Machine-learning estimates, not calculations

crystal & space group & case & method & remark & result \\
\hline
beta-Ga2O3 & C2/m & interstitial F next to interstitial Li & ML-estimated HSE06 & shallow levels aren't counted & donor ionization energy (+/0) 3.33 eV \\
2H-WSe$_{2}$ & - & Ag-on-W substitution adjacent to a vacancy on the W sublattice & ML-predicted HSE06 & shallow levels aren't counted & trap depth E$_{c}$ − E$_{t}$ (2-/3-) 0.11 eV \\
α-GaN & - & Ag-on-Ga substitution adjacent to a C-on-N substitution & surrogate HSE06 & shallow levels aren't counted & trap depth E$_{c}$ − E$_{t}$ (4+/3+) 2.59 eV \\
cubic InP & F-43m & B-on-In substitution adjacent to a Ti-on-In substitution & ML-estimated HSE06 & shallow levels aren't counted & donor ionization energy (+/0) 0.34 eV \\